Surrogate-model predictions

{"compound": "4H-SiC", "space_group": "P63mc", "system": "Sb on Si's site next to a vacancy of Si", "method": "ML-HSE06 hybrid DFT", "pairing energy (Sb_Si⁺ + V_Si²⁻ ⇌ (Sb_Si–V_Si)⁻, positive = bound) [eV]": 1.29}
{"compound": "polar orthorhombic HfO₂", "space_group": "Pca2₁, no. 29", "system": "hafnium-site calcium neighboring hafnium-site indium (Ca_Hf–In_Hf)", "method": "ML-estimated HSE06 hybrid DFT", "pairing energy (Ca_Hf⁰ + In_Hf⁰ ⇌ (Ca_Hf–In_Hf)⁰, positive = bound) [eV]": 0.67}